Within ML-DFT-r2SCAN, BaZnTi2N4 [R3] is found to have a hole polaron mass of 2.5 m_e.

TbTl3Sn2TeS6 [R-3m] was studied in ML-r2SCAN+rVV10 and r2SCAN, where its hole polaron mass equals 0.5 m_e.

La2Zn2O5 [Pnma] was studied in ML-DFT-r2SCAN, where its hole polaron mass equals 2.5 m_e.

Within ML-r2SCAN+rVV10 and r2SCAN, In2Po3Sb2SeS4 [P2_1/c] is found to have a hole polaron mass of 0.6 m_e.

FrAg3S2 [C2/m] was studied in ML-DFT-r2SCAN, where its hole polaron mass equals 1.8 m_e.

Y6ZnSn2S14 [Pc] was studied in ML-DFT-r2SCAN, where its hole polaron mass equals 2.0 m_e.

CrSe2 [C2/m] was studied in ML-r2SCAN+rVV10 and r2SCAN, where its hole polaron mass equals 1.0 m_e.

Within ML-DFT-r2SCAN, VBeGe [F-43m] is found to have a hole polaron mass of 0.9 m_e.

Within ML-DFT-r2SCAN, ZnY2SnO6 [R3] is found to have a hole polaron mass of 8 m_e.

MgSiN2 [Pbca] was studied in ML-DFT-r2SCAN, where its hole polaron mass equals 4 m_e.

Within ML-DFT-r2SCAN, ZnHfN2 [I4_1/amd] is found to have a hole polaron mass of 0.7 m_e.

SnCuIn2S4 [I-4] was studied in ML-DFT-r2SCAN, where its hole polaron mass equals 1.5 m_e.

BiC3N3H6S6 [P-1] was studied in ML-DFT-r2SCAN, where its hole polaron mass equals 7 m_e.

Within ML-DFT-r2SCAN, ordered Sc0.125Al0.875N [Cm] is found to have a hole polaron mass of 5 m_e.

Ca5Sn2P2Pd6O26 [Imma] was studied in ML-DFT-r2SCAN, where its hole polaron mass equals 5 m_e.

Zn3In6Te6Se4S2 [C2] was studied in ML-r2SCAN+rVV10 and r2SCAN, where its hole polaron mass equals 0.5 m_e.

ordered Hg0.5Cd0.5Se [P-4m2] was studied in ML-r2SCAN+rVV10 and r2SCAN, where its hole polaron mass equals 0.5 m_e.

Within ML-r2SCAN+rVV10 and r2SCAN, AgCd2AlS4 [I-42m] is found to have a hole polaron mass of 1.4 m_e.

Within ML-DFT-r2SCAN, ScGa3CuAuS7 [Fmm2] is found to have a hole polaron mass of 2.1 m_e.

Within ML-DFT-r2SCAN, Sc2O2S [P6_3/mmc] is found to have a hole polaron mass of 1.4 m_e.

ordered Ga0.125Al0.875As [Cm] was studied in ML-DFT-r2SCAN, where its hole polaron mass equals 0.6 m_e.

KB12N12(N3) [P1] was studied in ML-DFT-r2SCAN, where its hole polaron mass equals 5 m_e.

Within ML-DFT-r2SCAN, Ca2ScAlS5 [Cmc2_1] is found to have a hole polaron mass of 2.0 m_e.

Within ML-r2SCAN+rVV10 and r2SCAN, MgBeZnTe3 [P1] is found to have a hole polaron mass of 0.5 m_e.

ZnSiP2 [I-42d] was studied in ML-r2SCAN+rVV10 and r2SCAN, where its hole polaron mass equals 0.37 m_e.

CsSrSb [Pnma] was studied in ML-r2SCAN+rVV10 and r2SCAN, where its hole polaron mass equals 3.5 m_e.

Within ML-DFT-r2SCAN, wurtz-stannite Cu2MgSiS4 is found to have a hole polaron mass of 1.4 m_e.

Nd2Zr2O5S2 [I4/mmm] was studied in ML-DFT-r2SCAN, where its hole polaron mass equals 1.7 m_e.

ordered In0.25Ga0.75P [P-43m] was studied in ML-DFT-r2SCAN, where its hole polaron mass equals 0.5 m_e.

Na4LiYNb2S13 [P2_1/c] was studied in ML-DFT-r2SCAN, where its hole polaron mass equals 4 m_e.

Sc2SnSe5 [P2/c] was studied in ML-r2SCAN+rVV10 and r2SCAN, where its hole polaron mass equals 0.8 m_e.